Within ML-r²SCAN+U, trizinc diborate (No. 58) is found to have a Debye temperature from the mean phonon frequency of 925 K.
Within ML-r²SCAN+rVV10, La4O2As2Se (C2/m) is found to have a Debye temperature from the mean phonon frequency of 331 K.
Within ML-r2SCAN, aluminum orthotantalate (No. 13) is found to have a Debye temperature from the mean phonon frequency of 828 K.
Within ML-r2SCAN, scandium zirconate (No. 2) is found to have a Debye temperature from the mean phonon frequency of 702 K.
LiTlNiAuSe4 (P1) was studied in ML-r²SCAN+rVV10, where its Debye temperature from the mean phonon frequency equals 283 K.
Within ML-r²SCAN+rVV10, CaV2O2F8 (No. 2) is found to have a Debye temperature from the mean phonon frequency of 653 K.
Within ML-r2SCAN, HgMnVS4 (No. 44) is found to have a Debye temperature from the mean phonon frequency of 400 K.
Within ML-r²SCAN+rVV10, germanium disulphide (No. 14) is found to have a Debye temperature from the mean phonon frequency of 450 K.
Within ML-r²SCAN+U, Sr3CoV2O9 (No. 164) is found to have a Debye temperature from the mean phonon frequency of 615 K.
Within ML-r²SCAN+rVV10, Ag2InAlTe4 (I-42m) is found to have a Debye temperature from the mean phonon frequency of 237 K.
RuIrAsO6 (No. 163) was studied in ML-r2SCAN, where its Debye temperature from the mean phonon frequency equals 778 K.
SnO2N2 (No. 166) was studied in ML-r²SCAN+rVV10, where its Debye temperature from the mean phonon frequency equals 827 K.
Within ML-r²SCAN+U, TbV(PO4)2F2 (No. 2) is found to have a Debye temperature from the mean phonon frequency of 882 K.
Within ML-r²SCAN+rVV10, CaAl2Te2Se2 (No. 66) is found to have a Debye temperature from the mean phonon frequency of 320 K.
BaAg2HfS4 (I222) was studied in ML-r²SCAN+rVV10, where its Debye temperature from the mean phonon frequency equals 302 K.
Within ML-r2SCAN, TaV2Cr (No. 4) is found to have a Debye temperature from the mean phonon frequency of 378 K.